Values estimated by a neural network for possibly hypothetical materials (not calculations).

Calculations on a Tl (0001)/polar orthorhombic hafnia-type HfO₂ (100) stack with ML-r2SCAN+rVV10 with HSE06 band edges yield an n-type barrier height of 1.46 eV.